Estimates for ideal, clean interfaces

tetragonal Mn$_{2}$Au(001)/bcc Na(100) junction; ML-r2SCAN+rVV10; work of separation: 1.31 J/m²
cubic MgPd(100)/tetragonal TiAl$_{3}$(001) junction; ML-r2SCAN+rVV10; work of separation: 3.92 J/m²
Ni(111) on Al-ended Ti3AlC2(0001) (312 MAX structure); ML-r2SCAN+rVV10 (remark: this method has passed no lab check, and failed one on pairs that react); work of separation: 4.38 J/m²
SiC(110) (F$\bar{4}$3m)/cubic CdS(110) junction; ML-r2SCAN+rVV10; work of separation: 1.6 J/m²